Estimates, from a fitted model

Each compound, then its ML-estimated enthalpy of formation ΔH_f [eV/atom]
TmZnP3O10 -2.78
BaNbO4 (space group Pbcm) -3.05
BeMoO4 -2.32
YbTlF4 -3.43
Zr0.06Hf0.94N1.2 -1.86
Ni0.98Zn0.02O -1.25
Tl5Co2F21 -1.89
TiZn2H2O5 -2.00